Learned estimates of DFT results for known or invented materials

When BaSnTe2 (R-3m) is calculated with ML-DFT-r2SCAN, the formation enthalpy is -1.13 eV per atom.
We ran ML-DFT-r2SCAN on nickel rhodium oxide (Ni2RhO6) (Pnnm) and found that its formation enthalpy is -0.83 eV per atom.
We ran ML-DFT-r2SCAN on CuLuPu2N4 (Cmmm) and found that its formation enthalpy is -1.31 eV per atom.
When YBaCu2 (P4/mmm) is calculated with ML-DFT-r2SCAN, the formation enthalpy is -0.04 eV per atom.